Estimates for ideal, clean interfaces

Crystal & Method & Remark & Work of interfacial separation [J m⁻²] \\
\hline
KZnF$_3$ (110) [Pm$\bar{3}$m]/SrZrN$_2$ (10$\bar{1}$4) [R$\bar{3}$m] interface & ML-estimated r2SCAN+rVV10 & - & 0.87 \\
Pnma BaBr2(001) on R-3m Al4C3(0001) & ML-estimated r2SCAN+rVV10 & - & 0.41 \\
Zr (10$\bar{1}$1) [P6$_3$/mmc]/ThSe$_2$ (101) [Pnma] interface & ML-estimated r2SCAN+rVV10 & this method failed a lab check: work of separation & 1.88 \\
Fm-3m BaF2(110) on P4/nmm BaHBr(001) & ML-estimated r2SCAN+rVV10 & - & 0.27 \\